Predictions of a model fitted to DFT for possibly hypothetical materials

When MoCoTi in Cmcm is calculated with ML-r²SCAN, the modulus of elasticity in shear is 81 GPa.